These calculated values have been blurred a little, so none is exact.

Modelling a-Ti0.50Si0.50/Si contact sample #4 with Si-site Sn in the film (site #2, neighbors 5 × Ti, 2 × Si) with approximate r²SCAN (VASP, relaxed, spin orbit: False), one finds that the shift of the electron barrier is -0.07 eV.
The approximate r2SCAN prediction for the unrelaxed work of separation of Al2O3 with a crystalline ZrN overlayer, interfacial oxygen 4.5 nm⁻² (remark: a learned potential made the glass) is 4.57 J/m².
The approximate r2SCAN result for the segregation energy (from the interior of Ge) of Ge on (001)-oriented Si0.25Ge0.75 with Tl occupying Ge or Si lattice sites at the interface (0.79·10¹⁴ at./cm²) (remark: the alloy is an ordered stand-in) is 0.01 eV.
At the approximate r²SCAN (VASP, relaxed) level, the segregation energy from the bulk for sample 2 of the contact of amorphous Mo0.33Si0.67 on silicon with Si replaced by In at plane 2, site 4 (4 Si neighbours) is about -1.30 eV.
For the segregation energy per defect of a Σ7(123) grain boundary in Ir with Cl for its tight atom, approximate r²SCAN (Ansatz, on a learned potential's structure, mesh ang: 32) yields -1.5 eV.
Evaluating the binding energy (positive if they attract) (F_O(+1) + H_i(-1) → F_O–H_i(0)) for a fluorine-for-oxygen substitution complexed with the hydrogen interstitial in rhombohedral LaAlO3 with approximate HSE06 gives about 0.64 eV.
With exchange and correlation described by approximate r²SCAN+rVV10 with HSE06 band edges, the hole barrier for PbI2 monolayer/TiN(100) (remark: this method failed a lab check: a barrier's change between two contacts, against spectra) is about 3.75 eV.
The approximate HSE06 data give the segregation energy (from the interior of Si0.5Ge0.5) for In_Ge or In_Si at the Si0.5Ge0.5/Ge(001) heterointerface (1.55·10¹⁴ at./cm²) (remark: the alloy is an ordered stand-in) as -0.24 eV.
Approximate r2SCAN predicts the migration barrier (within the (0 0 1) plane) for La migration by the vacancy mechanism in GaN (P63mc, wurtzite, on Ga's site, paired with a vacancy of Ga, charge -3) to be about 2.4 eV.
